Estimated by a model fitted to DFT

cubic Sc2O3 (Ia-3), Sn on Sc's site next to a vacancy of O; estimated HSE06; charge-conserving binding energy for Sn_Sc(+1) + v_O(+2) → Sn_Sc–v_O(+3): -0.45 eV
sapphire (Al2O3), nearest-neighbor pair of In substituting for Al and a Ge_Al substitution; estimated HSE06; binding energy with the Fermi level at mid-gap: 0.06 eV
wurtzite GaN (P63mc), one N atom in place of a host Ga atom with P substituting for N as its nearest neighbour; ML-predicted HSE06; pair binding energy at total charge -1: 2.09 eV
ceria (CeO2) (Fm-3m), one B atom in place of a host Ce atom immediately neighbouring the O vacancy; surrogate HSE06; pair binding energy for a Fermi level at mid-gap: 1.08 eV